Crystal  Space group  Theory  Reflectance (633 nm) [%]
Zn2Co6Sc3  Im-3m  ML-r2SCAN meta-GGA  60.5
V2N  Pbcn  ML-r2SCAN meta-GGA  58.9
Pt3Cu2Ga4  C2/m  ML-r2SCAN meta-GGA  61.5
AgCuScY  P4mm  ML-r2SCAN meta-GGA  51.2
ThCu4In  F-43m  ML-r2SCAN meta-GGA  72.1
Y3In5Sr2  P-4m2  ML-r2SCAN meta-GGA  55.5
TaZr5Mo4  P4/mmm  ML-r2SCAN meta-GGA  55.5
Pb5Y9Ca10S24  Pmm2  ML-r2SCAN+rVV10  18.0
GaPtCr2  Fm-3m  ML-r2SCAN meta-GGA  44.3
Zn3Cu2  P63/mmc  ML-r2SCAN meta-GGA  75.0
RuCaN3  Cmcm  ML-r2SCAN meta-GGA  53.8
Co2InMnTh8Y2  Fm-3m  ML-r2SCAN meta-GGA  63.7